BaSe(100) with a hexagonal Si3N4(0001) overlayer by ML-r2SCAN+rVV10 (remark: this method failed a lab check) → work of separation 1.42 J/m²
Ti(0001) on N-ended Ti3AlN(001) (antiperovskite structure) by ML-r2SCAN+rVV10 (remark: this method failed a lab check) → work of separation 3.74 J/m²
orthorhombic MnSiTa (#46), Mn and Si on each other's sites, charge: 0 by ML-r²SCAN → energy to exchange two nearby atoms 2.39 eV
La2Te3 (Immm) by ML-HSE06+D3 → predicted band gap 1.13 eV